Surrogate-model predictions

We ran surrogate HSE06 on substitutional Ta on the Ga site immediately neighbouring the Fe interstitial in β-Ga2O3 (remark: shallow levels aren't counted) and found that its ε(+4/+3) − E_V is 1.56 eV.
When a vacant N site immediately neighbouring Lu occupying one Si site in orthorhombic Si2N2O is calculated with ML-estimated HSE06, the binding energy (positive if they attract) (Lu_Si(+1) + v_N(+1) → Lu_Si–v_N(+2)) is 3.36 eV.
We ran ML-hybrid DFT (HSE06) on C on Al's site next to interstitial vanadium (V, which isn't a vacancy) in α-Al2O3 [R-3c] (remark: shallow levels aren't counted) and found that its (+/0) thermodynamic transition level above the valence band edge is 4.33 eV.
When the Ga_O-Re_Hf complex in Hf0.5Zr0.5O2 in hafnia's polar orthorhombic form, with Hf and Zr in alternate (001) planes is calculated with surrogate HSE06, the binding energy for all-neutral constituents is 2.28 eV.
When a nearest-neighbor pair of tellurium in place of one oxygen atom and rhenium on the hafnium site in polar orthorhombic HfO2 is calculated with surrogate HSE06, the pair binding energy for a Fermi level at mid-gap is 0.9 eV.
We ran ML-predicted HSE06 on the nearest-neighbour configuration of B occupying one Si site and substitutional P on the Si site in zinc-blende SiGe (an ordered alloy) and found that its binding energy (positive if they attract) (B_Si(-1) + P_Si(+1) → B_Si–P_Si(0)) is 0.28 eV.
We ran ML-HSE06 on a nearest-neighbor pair of N in place of one Si atom and Ga at a Si site in 4H-SiC and found that its stabilization energy of the pair in Ga_Si(-1) + N_Si(+1) → Ga_Si–N_Si(0) is 0.74 eV.
When the first-neighbour pair formed by C at a site normally held by W and the Cd-on-W substitution in 2H-WS2 [P63/mmc] is calculated with ML-predicted HSE06 (remark: shallow levels aren't counted), the transition level above valence band (0/-1) is 0.36 eV.
We ran surrogate HSE06 on an interstitial Fe atom adjacent to one Al atom in place of a host Ce atom in fluorite CeO2 (remark: shallow levels aren't counted) and found that its energy of the 0/-1 transition above the valence band top is 3.23 eV.
When interstitial Pd diffusion in In2O3 [Ia-3] (bixbyite, charge 0) is calculated with estimated r2SCAN, the kinetic barrier to long-range diffusion is 0.63 eV.
When the Mo_Ti substitutional defect next to a vacancy left by a missing Ti atom in rutile TiO2 is calculated with ML-HSE06, the binding energy (positive if they attract) (Fermi level at mid-gap) is 0.74 eV.
When interstitial Cu carrying total charge +2 in SiO2 (α-quartz) is calculated with estimated HSE06, the migration enthalpy is 0.1 eV.
When a vacancy of C next to interstitial Fe in C [Fd-3m] is calculated with ML-estimated HSE06, the complex binding energy, v_C(0) + Fe_i(+1) → v_C–Fe_i(+1) is 5.88 eV.
We ran estimated HSE06 on the -1 state of As atom at an interstitial site in ZnTe [F-43m] (zinc-blende) and found that its migration energy is 0.57 eV.
We ran surrogate HSE06 on the B_Si-C_Si complex in β-Si3N4 [P63/m] and found that its binding energy for all-neutral constituents is 0.92 eV.
When a pair made of a vanadium interstitial defect and Bi on a lattice site in diamond cubic Si is calculated with ML-predicted HSE, the binding energy (positive if they attract) (Bi_Si(0) + vanadium_i(0) → Bi_Si–vanadium_i(0)) is 0.55 eV.
When a C interstitial beside a Si_N substitution in cubic BN is calculated with estimated HSE06, the energy gain upon Si_N(+1) + C_i(+1) → Si_N–C_i(+2) is 2.46 eV.
When a complex of a carbon atom occupying a zirconium site and scandium in place of one zirconium atom in monoclinic ZrO2 is calculated with ML-estimated HSE06, the binding energy (positive if they attract) (C_Zr(-4) + Sc_Zr(-1) → C_Zr–Sc_Zr(-5)) is -0.43 eV.
We ran estimated HSE06 on a complex of substitutional Zn on the Ga sublattice and an extra, interstitial Cu atom in hexagonal GaN and found that its fixed-charge binding energy for Zn_Ga(-1) + Cu_i(+2) → Zn_Ga–Cu_i(+1) is 1.49 eV.
We ran estimated HSE06 on the 1NN complex of Ga on the La sublattice with one P atom in place of a host O atom in hexagonal La2O3 and found that its binding energy (positive if they attract) (Ga_La(0) + P_O(+5) → Ga_La–P_O(+5)) is 1.95 eV.
When one Na atom in place of a host In atom in the first coordination shell of the La-on-In substitution in InGaZnO4 [P2/m] (an ordered alloy) is calculated with estimated HSE06, the binding energy (positive if they attract) (La_In(0) + Na_In(-2) → La_In–Na_In(-2)) is 0.1 eV.
We ran ML-estimated HSE06 on the C_Sb-Na_i complex in zinc-blende GaSb and found that its binding energy (positive if they attract) (between neutral defects) is 0.94 eV.
We ran ML-HSE06 on Mo_int, q = +4 in zinc-blende BAs and found that its energy barrier for diffusion (excluding formation) is 2.84 eV.
We ran ML-predicted HSE06 on the Zr_Cu-Co_i pair in cuprite Cu2O and found that its fixed-charge binding energy for Zr_Cu(+1) + Co_i(0) → Zr_Cu–Co_i(+1) is 0.43 eV.